Surrogate-model predictions

Calculations on HoRh(100)/BaTiF6(01-12) with estimated r2SCAN+rVV10 (remark: this method failed a lab check: work of separation) yield a work of separation per unit area of 1.5 J/m^2.
Calculations on YNiBi(110)/Li2Te(110) with estimated r2SCAN+rVV10 yield a work of separation per unit area of 1.2 J/m^2.
Calculations on NdHg(100)/ScAl3(110) with estimated r2SCAN+rVV10 yield a work of separation per unit area of 2.4 J/m^2.
Calculations on CuInSe2(103)/MgMoN2(10-10) with estimated r2SCAN+rVV10 yield a work of separation per unit area of 1.5 J/m^2.
Calculations on TiGa3(001)/SiO2(001) [I-42d] with estimated r2SCAN+rVV10 (remark: this method failed a lab check: work of separation) yield a work of separation per unit area of 1.9 J/m^2.
With estimated r2SCAN+rVV10, we obtain for NiAl(110)/NdB6(111) a work of separation per unit area of 2 J/m^2.
With estimated r2SCAN+rVV10, we obtain for Ni3Si(100)/CaAg(111) a work of separation per unit area of 2.8 J/m^2.
Calculations on TiTc(100)/MoP2(010) with estimated r2SCAN+rVV10 yield a work of separation per unit area of 4.4 J/m^2.
Calculations on Pm-3m CuAu3(100) on F-43m CdS(100) with estimated r2SCAN+rVV10 (remark: this method failed a lab check: work of separation) yield a work of separation per unit area of 1.8 J/m^2.
Calculations on FeAl3Si2(001)/Zn2SnO4(001) [spinel (100)] with estimated r2SCAN+rVV10 (remark: this method failed a lab check: work of separation) yield a work of separation per unit area of 2.8 J/m^2.
With estimated r2SCAN+rVV10, we obtain for LaCu2(0001)/ZrSi2(010) a work of separation per unit area of 3.3 J/m^2.
With estimated r2SCAN+rVV10, we obtain for CoSi(001) with a Co(0001) overlayer (remark: this method has passed no lab check, and failed one on pairs that react) an interface separation energy of 4 J/m^2.
With estimated r2SCAN+rVV10, we obtain for Hf(0001)/Nb5Te4(110) a work of separation per unit area of 2.3 J/m^2.
Calculations on Zr(10-10)/Nb3Pt(110) with estimated r2SCAN+rVV10 yield a work of separation per unit area of 4.3 J/m^2.
Calculations on TaB(010)/CaBr2(110) with estimated r2SCAN+rVV10 (remark: this method failed a lab check: work of separation) yield a work of separation per unit area of 0.8 J/m^2.
With estimated r2SCAN+rVV10, we obtain for TiIr3(111)/GaF3(01-12) (remark: this method failed a lab check: work of separation) a work of separation per unit area of 0.9 J/m^2.
Calculations on Nb5Se4(100)/ZrSi2(010) with estimated r2SCAN+rVV10 yield a work of separation per unit area of 1.1 J/m^2.
Calculations on Ta-terminated tungsten carbide-type TaN(10−11) with a NiAl(110) overlayer with estimated r2SCAN+rVV10 (remark: this method has passed no lab check, and failed one on pairs that react) yield an interface separation energy of 3.7 J/m^2.
Calculations on ZnAl2O4(100)/NdOCl(001) with estimated r2SCAN+rVV10 yield a work of separation per unit area of 1.6 J/m^2.
With estimated r2SCAN+rVV10, we obtain for TbN(100)/SrTiN2(001) a work of separation per unit area of 0.8 J/m^2.
With estimated r2SCAN+rVV10, we obtain for Fd-3m HfW2(100) on P21/c Ca3WO6(010) (remark: this method failed a lab check: work of separation) a work of separation per unit area of 2.3 J/m^2.
With estimated r2SCAN+rVV10, we obtain for P4/mmm BaNb7O9(001) on Cmcm HfGe2(010) a work of separation per unit area of 1.6 J/m^2.
With estimated r2SCAN+rVV10, we obtain for W2C(101)/K3Sb(0001) (remark: this method failed a lab check: work of separation) a work of separation per unit area of 1.2 J/m^2.
With estimated r2SCAN+rVV10, we obtain for Ca3VN3(100)/RbI(100) a work of separation per unit area of 0.3 J/m^2.